Machine-learning estimates, not calculations

I4/mmm TaNi2(110) on Pnma ZrPtGe(001) / ML-r²SCAN+rVV10 / work of separation 4.04 J/m²
cubic LaPt₂(110)/cubic Cu₃NbSe₄(100) / ML-r²SCAN+rVV10 (remark: this method failed a lab check: work of separation) / work of separation 1.66 J/m²
hexagonal Ru(0001)/tetragonal Hf₂Si(211) / ML-r²SCAN+rVV10 / work of separation 4.8 J/m²
hexagonal Dy(101̄0)/monoclinic Ga₂O₃(100) / ML-r²SCAN+rVV10 (remark: this method failed a lab check: work of separation) / work of separation 2.09 J/m²